Output of a DFT surrogate for real and hypothetical materials (not simulated directly).

We ran ML-r2SCAN with HSE06 band edges on F_S in HgCu2GeS4 in Pmn21 (at the allowed chemical potentials that minimize its formation energy) (remark: further charges may be stable) and found that its defect formation energy at mid-gap is 0.90 eV.
We ran ML-r2SCAN with HSE06 band edges on V_B in GaB2Sb3 in Cc (at the allowed chemical potentials that minimize its formation energy) (remark: further charges may be stable) and found that its defect formation energy at mid-gap is 1.38 eV.
We ran ML-r2SCAN with HSE06 band edges on Pr_Ba in ZnBa2Si2O7 in C2/c (at the allowed chemical potentials that minimize its formation energy) (remark: further charges may be stable) and found that its defect formation energy at mid-gap is -0.08 eV.
When Si_Ge in CaSrGe in Pnma (at the allowed chemical potentials that minimize its formation energy) is calculated with ML-r2SCAN with HSE06 band edges (remark: further charges may be stable), the defect formation energy at mid-gap is 0.10 eV.
We ran ML-r2SCAN with HSE06 band edges on C_P in Ca4SrP8 in C2/m (at the allowed chemical potentials that minimize its formation energy) (remark: further charges may be stable) and found that its defect formation energy at mid-gap is 2.94 eV.
We ran an ML model of the study of a defect (r2SCAN, against HSE06's band edges) on H_i in Ca2SrO3 in P-3m1 (remark: further charges may be stable) and found that its ΔEf of the defect at midgap under optimal growth conditions for its formation is 1.26 eV.
When Mg on Ca's site in Ca2(Br2O5)(BrO3) in P-1 (in the growth that favours it most) is calculated with ML-r2SCAN with HSE06 band edges (remark: further charges may be stable), the defect formation energy at mid-gap is 0.62 eV.
When F_S in Ba3Sb2S7 in C2/c (at the allowed chemical potentials that minimize its formation energy) is calculated with ML-r2SCAN+rVV10 with HSE06 band edges (remark: further charges may be stable), the defect formation energy at mid-gap is 1.06 eV.
We ran an ML model of the study of a defect (r2SCAN+rVV10, against HSE06's band edges) on N_i in Al6GaSb7 in P63 (remark: further charges may be stable) and found that its ΔEf of the defect at midgap under optimal growth conditions for its formation is 3.31 eV.
When Si_B in BP in F-43m (at the allowed chemical potentials that minimize its formation energy) is calculated with ML-r2SCAN with HSE06 band edges (remark: further charges may be stable), the defect formation energy at mid-gap is 1.35 eV.
When P_Si in SiC in P63mc is calculated with an ML model of the study of a defect (r2SCAN, against HSE06's band edges, with one trapped carrier's self-interaction removed) (remark: further charges may be stable), the ΔEf of the defect at midgap under optimal growth conditions for its formation is 0.05 eV.
We ran ML-r2SCAN with HSE06 band edges on Te on Sb's site in Na3SbO3 in I-43m (in the growth that favours it most) (remark: further charges may be stable) and found that its defect formation energy at mid-gap is 1.85 eV.
We ran ML-r2SCAN with HSE06 band edges on Na_i in Y3LuO6 in C2 (at the allowed chemical potentials that minimize its formation energy) (remark: further charges may be stable) and found that its defect formation energy at mid-gap is 0.04 eV.
When Cr_Bi in BiAlNi2Ti2 in I-42d (at the allowed chemical potentials that minimize its formation energy) is calculated with ML-r2SCAN with HSE06 band edges (remark: further charges may be stable), the defect formation energy at mid-gap is 2.28 eV.
We ran ML-r2SCAN with HSE06 band edges on H_i in Zn7VNbSrO13 in P-1 (at the allowed chemical potentials that minimize its formation energy) (remark: further charges may be stable) and found that its defect formation energy at mid-gap is -0.02 eV.
When S_As in Mg2CaAsP in P3m1 (at the allowed chemical potentials that minimize its formation energy) is calculated with ML-r2SCAN with HSE06 band edges (remark: further charges may be stable), the defect formation energy at mid-gap is 0.10 eV.
When Al_Be in BeAg2SiS4 in I-4 (at the allowed chemical potentials that minimize its formation energy) is calculated with ML-r2SCAN with HSE06 band edges (remark: further charges may be stable), the defect formation energy at mid-gap is 0.72 eV.
We ran ML-r2SCAN with HSE06 band edges on Na_i in TaHfSrNaO6 in Pc (at the allowed chemical potentials that minimize its formation energy) (remark: further charges may be stable) and found that its defect formation energy at mid-gap is 0.80 eV.
When F_O in CaSi2O5 in P-1 (at the allowed chemical potentials that minimize its formation energy) is calculated with ML-r2SCAN with HSE06 band edges (remark: further charges may be stable), the defect formation energy at mid-gap is 0.53 eV.
We ran ML-r2SCAN+rVV10 with HSE06 band edges on In on Cd's site in Cd4TeSe2S in I-42m (in the growth that favours it most) (remark: further charges may be stable) and found that its defect formation energy at mid-gap is -0.35 eV.
We ran ML-r2SCAN with HSE06 band edges on Gd_Ga in AlGa2N3 in Imm2 (at the allowed chemical potentials that minimize its formation energy) (remark: further charges may be stable) and found that its defect formation energy at mid-gap is 1.81 eV.
When V_O in ScLaNaSbO6 in Pc (at the allowed chemical potentials that minimize its formation energy) is calculated with ML-r2SCAN with HSE06 band edges (remark: further charges may be stable), the defect formation energy at mid-gap is 1.70 eV.
We ran ML-r2SCAN with HSE06 band edges on Tl_Sr in Tl2SrSb2O9 in Cmc21 (at the allowed chemical potentials that minimize its formation energy) (remark: further charges may be stable) and found that its defect formation energy at mid-gap is 0.34 eV.
We ran ML-r2SCAN with HSE06 band edges on Ba_Ca in BaCaMn2O6 in P321 (at the allowed chemical potentials that minimize its formation energy) (remark: further charges may be stable) and found that its defect formation energy at mid-gap is 0.88 eV.